Estimated by a model fitted to DFT

Q: What does estimated HSE06 give for a beryllium interstitial next to a Li_i interstitial in baddeleyite (ZrO2)?
A: The complex binding energy, Be_i(+2) + Li_i(+1) → Be_i–Li_i(+3) is -0.17 eV.

Task: estimate the ML-HSE06 result for the Si_i defect in the first coordination shell of Mg substituting for C in 4H-SiC.
Answer: binding energy when E_F lies at the valence band's top 1.83 eV